Calculated results with some random noise added

BN (space group P63/mmc), Si migration by the interstitial mechanism, hexagonal, charge 0, unpaired electrons: 2
functional: approximate hybrid DFT (HSE06)
migration barrier (within the (0 0 1) plane): 0.18 eV

hexagonal AlN (space group P63mc, No. 186), Hf–vacancy pair moving on the Al sublattice, wurtzite, -2 charge state
functional: approximate DFT (r2SCAN)
migration barrier (in all three dimensions): 2.69 eV

tetragonal HfSiO4 (space group I41/amd, No. 141), F–vacancy pair moving on the O sublattice, zircon-type, +1 charge state
functional: approximate hybrid DFT (HSE06)
migration barrier (in all three dimensions): 4.19 eV

hexagonal Si3N4 (space group P63/m, No. 176), H_i diffusion, β-phase, +1 charge state
functional: approximate hybrid DFT (HSE06)
migration barrier (along [0 0 1]): 1.32 eV